{"formula": "K3RbMg2Cd2Sb4", "sg": "C2", "xc": "ML-HSE06", "predicted band gap [eV]": 1.2}